| Compound | Space group | Theory | Estimated band gap [eV] |
|---|---|---|---|
| Na3PdRh3S8 | R-3c | ML-DFT-HSE06 | 1.42 |
| Mn2ZnO4 | Pbcm | ML-DFT-HSE06 | 2.84 |
| RbMgInSe$_3$ | R3c, no. 161 | ML-DD-r2SCANH with spin-orbit coupling | 3.09 |
| Th2SiH2S | P-6m2 | ML-DFT-HSE06 | 0.06 |
| VNi$_2$W$_7$O$_{20}$ | R3m, no. 160 | ML-DFT-HSE06 | 0.90 |
| Ba$_7$Ge$_3$N$_2$ | P-62m, no. 189 | ML-DFT-HSE06 | 0.00 |
| ordered K$_{0.5}$Li$_{0.5}$HgAt$_2$Cl$_2$ | P2$_1$/c, no. 14 | ML-DFT-HSE06 | 1.95 |
| Ag$_2$Hg$_3$Se$_3$S$_4$N | I-42m, no. 121 | ML-DFT-HSE06 | 0.00 |
| Rb$_2$Na$_3$Pu$_3$Hg$_6$Cl$_{32}$ | P-31m, no. 162 | ML-DFT-HSE06 | 1.63 |
| Na$_2$TiV$_2$Se$_6$ | P-1, no. 2 | ML-DFT-HSE06 | 0.94 |
| HgIn2S4 | I-4 | ML-DD-RSH-CAM with spin-orbit coupling | 2.47 |
| V$_5$Se$_4$ | C2/m, no. 12 | ML-DFT-HSE06 | 0.69 |
| K$_4$ZrSnTe$_3$Se$_3$ | P2$_1$/c, no. 14 | ML-DFT-HSE06 | 1.82 |
| Li$_2$SiSe$_2$S | Cmc2$_1$, no. 36 | ML-DD-RSH-CAM with spin-orbit coupling | 4.39 |
| KSbIF$_3$ | P-1, no. 2 | ML-DFT-HSE06 | 4.05 |
| Ca$_2$ZnWO$_6$ | R3, no. 146 | ML-DFT-HSE06 | 4.67 |